{"compound": "Ca3PbS4", "space_group": "C2/m", "system": "at 300 K", "method": "ML-r2SCAN+rVV10", "isotopically pure lattice thermal conductivity [W/(m K)]": 3}